Learned estimates of DFT results for known or invented materials.

rhombohedral KIn3Cl4 (R3m, #160) was studied in ML-r2SCAN+rVV10 shifted to the HSE06 gap, where its birefringence at 589 nm equals 0.109.
A V_F center in monoclinic Cs2LiY3F12 (P21/m, #11) (in the growth regime where the defect forms most readily) was studied in ML-r2SCAN with HSE06 band edges (remark: further charges may be stable), where its charge-state 0 formation energy (EF at the VB maximum) equals 1.12 eV.
Within ML-r2SCAN+U, tetragonal CaSr2CrO5 (I4/mcm, #140) is found to have a lattice vibrational free energy at 100 K of 52.4 meV per atom.
Within ML-r²SCAN, trigonal SrZnSe2 (P3m1, #156) is found to have a ΔE(VB1–VB2) of 0.006 eV.
Within ML-r²SCAN, hexagonal SrAuP (P63/mmc, #194) (remark: probably metallic, and in good metals electrons carry most of the heat) is found to have a glass limit of κ_lat of 0.605 W/m·K.
cubic Ba2GdTeO6 (Fm-3m, #225) was studied in ML-r²SCAN, where its mean imaginary part of the interband dielectric function from 800 to 2500 nm equals 0.1.
Fe(110) on top of YB2(10−11) was studied in ML-r2SCAN+rVV10 (remark: this method failed a lab check), where its equilibrium wetting angle θeq equals 77 deg.
ScPdAgSi (F-43m) was studied in ML-r²SCAN, where its r.m.s. Fermi speed equals 5.78 ×10⁵ m/s.
Within ML-r2SCAN+rVV10 with HSE06 band edges, Te vacancy in MgZn4Te4S (Imm2) (in the growth that favours it most) (remark: further charges may be stable) is found to have a charge-state +2 formation energy (EF at the VB maximum) of 0.53 eV.
Within ML-r²SCAN, trigonal CaScRh2Li2 (P-3m1, #164) is found to have a V/N of 17.7 Å^3/atom.
Li4LaP2 (R-3m) was studied in ML-r²SCAN, where its Poisson's ratio (μ) equals 0.187.
Within ML-r2SCAN+rVV10, Ir(111) on Sn-ended SrSnO3(010) (orthorhombic perovskite structure) (remark: this method failed a lab check) is found to have a work of adhesion (limited to the metal's work of cohesion) of 2.09 J/m².
Within ML-r²SCAN, monoclinic La3Al4Ge2 (C2/m, #12) is found to have a mean imaginary part of the interband dielectric function from 800 to 2500 nm of 21.8.
Pd6IrPt5 (Immm) was studied in ML-r²SCAN, where its reflectance at a wavelength of 450 nm equals 71.9 %.
Within ML-HSE06, a Sc_Mg center in tetragonal Cu2MgO4 (I41/a, #88) (remark: further charges may be stable) is found to have a (+1/0) donor level below the conduction band of 0.08 eV.
hexagonal CaMg3Zn3 (P63/m, #176) was studied in ML-r²SCAN, where its product of resistivity and mean free path equals 16.6 ×10⁻¹⁶ Ω m².